Surrogate-model predictions

LaCd(111) grown on ZrIr$_{3}$(110) was studied in ML-predicted r²SCAN+rVV10, where its work of separation (WoS) equals 4 J/m². Within ML-predicted r²SCAN+rVV10, Fd-3m YNi2(111) on Pnma PbCl2(001) (remark: this method failed a lab check: work of separation) is found to have a work of separation (WoS) of 2 J/m². Within ML-predicted r²SCAN+rVV10, FeSe$_{2}$(010) grown on TlAgTe(001) is found to have a work of separation (WoS) of 0.7 J/m². Within ML-predicted r²SCAN+rVV10, rhombohedral MoS$_{2}$(0001) grown on CdTe(111)A is found to have a work of separation (WoS) of 0.3 J/m². Within ML-predicted r²SCAN+rVV10, Th(100) grown on Rb$_{2}$Se$_{3}$(010) (remark: this method failed a lab check: work of separation) is found to have a work of separation (WoS) of 2.1 J/m². Nb(110)/YF$_{3}$(111) was studied in ML-predicted r²SCAN+rVV10 (remark: this method failed a lab check: a work of adhesion's change between two substrates), where its interfacial cleavage energy equals 0.9 J/m². Cmce Ta3I7(001) on Pn-3m Ag2O(100) was studied in ML-predicted r²SCAN+rVV10, where its work of separation (WoS) equals 0.5 J/m². Ti$_{3}$SiC$_{2}$(10$\bar{1}$2) grown on GaS(0001) was studied in ML-predicted r²SCAN+rVV10 (remark: this method failed a lab check: work of separation), where its work of separation (WoS) equals 0.6 J/m². Ta(100) grown on MgCN$_{2}$(01$\bar{1}$2) was studied in ML-predicted r²SCAN+rVV10 (remark: this method failed a lab check: work of separation), where its work of separation (WoS) equals 1.7 J/m². NiAs(10$\bar{1}$1) grown on AgScO$_{2}$(11$\bar{2}$0) was studied in ML-predicted r²SCAN+rVV10 (remark: this method failed a lab check: work of separation), where its work of separation (WoS) equals 0.9 J/m². TaSb$_{2}$(001) grown on TbPO$_{4}$(110) was studied in ML-predicted r²SCAN+rVV10 (remark: this method failed a lab check: work of separation), where its work of separation (WoS) equals 1.3 J/m². Ta$_{2}$C(0001) grown on GaP(110) was studied in ML-predicted r²SCAN+rVV10 (remark: this method failed a lab check: work of separation), where its work of separation (WoS) equals 3.3 J/m². Fd-3m YPt2(110) on I-42d CuInS2(110) was studied in ML-predicted r²SCAN+rVV10 (remark: this method failed a lab check: work of separation), where its work of separation (WoS) equals 1.9 J/m². Y$_{2}$BiO$_{2}$(101) grown on Ge(111) was studied in ML-predicted r²SCAN+rVV10 (remark: this method failed a lab check: work of separation), where its work of separation (WoS) equals 1.4 J/m². Within ML-predicted r²SCAN+rVV10, ScNi$_{2}$(111) grown on TiSb$_{2}$(110) is found to have a work of separation (WoS) of 3 J/m². CoSi(100) grown on AlB$_{2}$(10$\bar{1}$1) was studied in ML-predicted r²SCAN+rVV10, where its work of separation (WoS) equals 2.6 J/m².